Neural-network predictions for possibly hypothetical materials (not simulated directly).

* Zr4SiP2 (Cmcm), (130) surface: ML-RPBE RPBE adsorption energy of OH -2.09 eV
* Mg8Sn2W (C2/m), (51-1) surface: an ML model of the study of adsorption in HSE06 (starting from r2SCAN's structures) sulfur adsorption energy calculated with the HSE06 hybrid functional -2.22 eV